Formula & Symmetry & Theory & Result \\
\hline
Co4 Cu2 Fe1 Ni15 Zr2 & P4/mmm, #123 & ML-r²SCAN & Debye temperature θ$_D$ 464 K \\
DyMnCu4P3 & Pnma & ML-r²SCAN & density of states at the Fermi level 0.0699 per eV per atom \\
Hf1 Sc1 Zn6 & P6$_3$/mmc, #194 & ML-r²SCAN & total DOS at the Fermi energy 0.397 per eV per atom \\
Au4 Mn1 Th1 & C2/m, #12 & ML-r²SCAN & current spin polarization 7 % \\
RbTmS$_2$ (10-14) on top of LaAsTe (101) & - & ML-r²SCAN+rVV10 & dipole potential step across the interface -0.70 eV \\
Ag7 Ca1 La4 Li2 & P4$_2$/mmc, #131 & ML-r²SCAN & elastic stiffness C66 19.8 GPa \\
Br1 In1 S1 & P2$_1$/c, #14 & ML-HSE & cell volume per atom 29.1 Å³ per atom \\
RaGa2O4 & Ama2 & ML-r²SCAN & band strength A of the most intense IR absorption 532 km/mol \\